Machine-learning estimates, not calculations

Compound & Symmetry & Case & Method & Remark & Result \\
\hline
4H-SiC & P63mc & substitutional Se on the Si site in the first coordination shell of the La_C substitutional defect & ML-estimated HSE06 & shallow levels aren't counted & transition level above valence band (+1/0) 2.49 eV \\
HfO2 & P21/c & C_Hf + V_Hf complex in charge state -4, monoclinic & ML-estimated HSE06 & - & diffusion barrier 3.77 eV \\